copper aluminum diselenide(110) surface [I-42d, no. 122] | ML-r²SCAN | E_ads(Cl) from r2SCAN: -0.51 eV
Ba3V4Ag3 [Cmmm], (111) surface | ML-RPBE | RPBE adsorption energy of OH: -1.81 eV
In8CN3(001) surface [P4/mmm, no. 123] | an ML model of the study of adsorption in HSE06 (starting from r2SCAN+rVV10's structures) | HSE06 ΔE_ads(O): 0.93 eV
CaTcO4(001) surface [I4_1/a, no. 88] | an ML model of the study of adsorption in HSE06 (starting from r2SCAN's structures) | HSE06 adsorption energy of OH: 0.85 eV
PdNiSi(101) surface [Pnma, no. 62] | ML-RPBE | RPBE adsorption energy of H: -0.21 eV
silicon monoselenide(131) surface [C2/m, no. 12] | ML-r²SCAN | E_ads(H) from r2SCAN: 0.43 eV
ScGaTe3 [Cm], (100) surface | an ML model of the study of adsorption in HSE06+D4 (starting from r2SCAN+rVV10's structures) | HSE06-D4 E_ad of S: 0.14 eV
Mg5Ag2In(101) surface [I4/mcm, no. 140] | an ML model of the study of adsorption in HSE06 (starting from r2SCAN's structures) | HSE06 ΔE_ads(S): -1.84 eV
Ti2NiGa(111) surface [P4/mmm, no. 123] | an ML model of the study of adsorption in HSE06 (starting from r2SCAN's structures) | HSE06 ΔE_ads(H): -1.08 eV
Ba6Sr2InGe(411) surface [Immm, no. 71] | ML-RPBE | RPBE adsorption energy of O: -2.48 eV
ordered Hg0.75Zn0.25S(001) surface [I-42m, no. 121] | an ML model of the study of adsorption in HSE06 (starting from r2SCAN+rVV10's structures) | HSE06 ΔE_ads(H): 0.79 eV
GaAsSe(001) surface [Pnma, no. 62] | ML-RPBE | RPBE adsorption energy of C: 4.60 eV